Learned estimates of DFT results:

We ran ML-r2SCAN on Zr5BeSnSb2 (Cmcm, orthorhombic) and found that its room-temperature resistivity is 39.5 μΩ cm.
We ran ML-r2SCAN on BeZnCd2Te2S2 (Pmn21, orthorhombic) and found that its modulus of rigidity (G) is 23.9 GPa.
When monolayer MoSSe (S side down) on VS2 is calculated with ML-r²SCAN+rVV10, the Wad (unrelaxed) is 0.34 J m⁻².
We ran ML-r²SCAN+rVV10 on hexagonal NbN (10-10) on a cubic BaSnO3 (100) substrate (remark: this method failed a lab check) and found that its work of separation (WoS) is 1.69 J m⁻².
We ran ML-r²SCAN+rVV10 with HSE06 band edges on P42/mnm MnF2(100) on R-3m YOF(0001) and found that its hole barrier from MnF2 into YOF is 0.89 eV.
We ran ML-r²SCAN+rVV10 on the K2Cd3Ti4O11F2(001) surface (I4/mmm, tetragonal) and found that its ionization potential is 4.01 eV.
When NaMn2V2O7Br (P-1) is calculated with ML-r²SCAN+U (remark: without LO-TO splitting), the maximum zone-center phonon frequency (no LO-TO splitting) is 914 cm-1.
When a ZrNi2Si2 contact on Si (100) is calculated with ML-r²SCAN with HSE06 band edges (remark: this method failed a lab check), the n-type barrier height is 0.50 eV.